{"compound": "Ca2LaZn", "space_group": "P4mm", "method": "ML-r2SCAN meta-GGA", "reflectivity (550 nm) [%]": 63.3}
{"compound": "BiTePd", "space_group": "Fddd, no. 70", "method": "ML-r2SCAN meta-GGA", "reflectivity (550 nm) [%]": 58.8}
{"compound": "CrGeSe", "space_group": "P4/nmm, no. 129", "method": "ML-r2SCAN meta-GGA", "reflectivity (550 nm) [%]": 45.2}
{"compound": "Ba2Ca2Zn3Cu6SnAu2", "space_group": "C2, no. 5", "method": "ML-r2SCAN meta-GGA", "reflectivity (550 nm) [%]": 60.7}
{"compound": "GeIn2Al6", "space_group": "C2/m, no. 12", "method": "ML-r2SCAN meta-GGA", "reflectivity (550 nm) [%]": 87.7}
{"compound": "CaRh", "space_group": "Pnma, no. 62", "method": "ML-r2SCAN meta-GGA", "reflectivity (550 nm) [%]": 48.2}
{"compound": "NbMo3Sn4Se4", "space_group": "P-6m2, no. 187", "method": "ML-r2SCAN+rVV10", "reflectivity (550 nm) [%]": 47.8}
{"compound": "Sc5Pd4P6", "space_group": "Immm, no. 71", "method": "ML-r2SCAN meta-GGA", "reflectivity (550 nm) [%]": 45.2}
{"compound": "La8As3NP4", "space_group": "R-3m", "method": "ML-r2SCAN+rVV10", "reflectivity (550 nm) [%]": 31.0}
{"compound": "W4Nb5", "space_group": "I4/mmm, no. 139", "method": "ML-r2SCAN meta-GGA", "reflectivity (550 nm) [%]": 56.7}
{"compound": "RhZn6", "space_group": "C2/c, no. 15", "method": "ML-r2SCAN meta-GGA", "reflectivity (550 nm) [%]": 53.0}
{"compound": "Sc2In2CuAg", "space_group": "P-6, no. 174", "method": "ML-r2SCAN meta-GGA", "reflectivity (550 nm) [%]": 49.6}